SiGe(001) covered by YCu₅ by ML-r²SCAN with HSE06 band edges (remark: this method failed a lab check) -> electron barrier 0.38 eV
SiGe(110) covered by RhGa by ML-r²SCAN with HSE06 band edges (remark: this method failed a lab check) -> electron barrier 0.75 eV
6H-SiC(0001) covered by VP₄ by ML-r²SCAN with HSE06 band edges (remark: this method failed a lab check) -> electron barrier 0.43 eV
SnP3 on AlGaN2(000-1) by ML-r²SCAN with HSE06 band edges (remark: this method failed a lab check) -> electron barrier 1.24 eV
GdB6 on c-BN(110) by ML-r²SCAN with HSE06 band edges (remark: this method failed a lab check; 4f levels left out) -> electron barrier 2.12 eV
ScNi2 on β-Ga2O3(100) by ML-r²SCAN with HSE06 band edges (remark: this method failed a lab check) -> electron barrier 0.09 eV
AlN(10-10) covered by ReB₂ by ML-r²SCAN with HSE06 band edges (remark: this method failed a lab check) -> electron barrier 2.41 eV
NbRh on CdTe(001) by ML-r²SCAN with HSE06 band edges (remark: this method failed a lab check) -> electron barrier 0.50 eV
H-terminated diamond(110) covered by Hf₅Si₃ by ML-r²SCAN with HSE06 band edges (remark: this method failed a lab check) -> electron barrier 4.89 eV
InP(001) covered by V₃B₂ by ML-r²SCAN with HSE06 band edges (remark: this method failed a lab check) -> electron barrier 0.37 eV
AlGaN₂(000-1) covered by WB by ML-r²SCAN with HSE06 band edges (remark: this method failed a lab check) -> electron barrier 1.27 eV
O-terminated diamond(001) covered by Ca₅Au₃ by ML-r²SCAN with HSE06 band edges (remark: this method failed a lab check) -> electron barrier 3.99 eV
Ga₂AsSb(001) covered by ScIr₂ by ML-r²SCAN with HSE06 band edges (remark: this method failed a lab check) -> electron barrier -0.03 eV
BP(001) covered by Zr₃Cu₄Si₂ by ML-r²SCAN with HSE06 band edges (remark: this method failed a lab check) -> electron barrier 0.92 eV
YGa on c-BN(001) by ML-r²SCAN with HSE06 band edges (remark: this method failed a lab check) -> electron barrier 3.18 eV
AlN(0001) covered by YGe by ML-r²SCAN with HSE06 band edges (remark: this method failed a lab check) -> electron barrier 2.10 eV
GaP(001) covered by NbO by ML-r²SCAN with HSE06 band edges (remark: this method failed a lab check) -> electron barrier 1.23 eV
ZnO(10-10) covered by Yb₃Si₅ by ML-r²SCAN with HSE06 band edges (remark: this method failed a lab check) -> electron barrier -0.33 eV
Cd₂SeTe(110) covered by TiC by ML-r²SCAN with HSE06 band edges (remark: this method failed a lab check) -> electron barrier -0.14 eV
Ti2Pd on AlGaAs2(001) by ML-r²SCAN with HSE06 band edges (remark: this method failed a lab check) -> electron barrier 0.78 eV
GaN(10-10) covered by Sn by ML-r²SCAN with HSE06 band edges (remark: this method failed a lab check) -> electron barrier 0.94 eV
SiGe(001) covered by ScPd₂Ga by ML-r²SCAN with HSE06 band edges (remark: this method failed a lab check) -> electron barrier 0.50 eV
Ga₂AsP(001) covered by Pd₂Ga by ML-r²SCAN with HSE06 band edges (remark: this method failed a lab check) -> electron barrier 1.22 eV
β-Ga₂O₃(100) covered by ErS by ML-r²SCAN with HSE06 band edges (remark: this method failed a lab check; 4f levels left out) -> electron barrier 0.07 eV
Hf5Si3 on Si(110), with segregated Sn by ML-r²SCAN with HSE06 band edges (remark: this method failed a lab check) -> electron barrier 0.38 eV
BAs(110) covered by Ta₂C by ML-r²SCAN with HSE06 band edges (remark: this method failed a lab check) -> electron barrier 1.26 eV
GaN(10-10) covered by Ta₅B₆ by ML-r²SCAN with HSE06 band edges (remark: this method failed a lab check) -> electron barrier 0.89 eV
TaAl3 on AlSb(001) by ML-r²SCAN with HSE06 band edges (remark: this method failed a lab check) -> electron barrier 0.86 eV
c-BN(110) covered by Ni by ML-r²SCAN with HSE06 band edges (remark: this method failed a lab check) -> electron barrier 3.13 eV
Si(001) covered by Ni₃Sn₄ by ML-r²SCAN with HSE06 band edges (remark: this method failed a lab check) -> electron barrier 0.60 eV
PtGe on GaN(0001) by ML-r²SCAN with HSE06 band edges (remark: this method failed a lab check) -> electron barrier 1.36 eV
SiGe(001) covered by Be by ML-r²SCAN with HSE06 band edges (remark: this method failed a lab check) -> electron barrier 0.66 eV